Properties predicted by machine learning for materials that may not exist (not simulated directly)

Q: What does ML-DFT (r2SCAN) give for hexagonal CrCoGe (P63/mmc)?
A: The reflectivity at the bottom of the spectral dip is 41 %.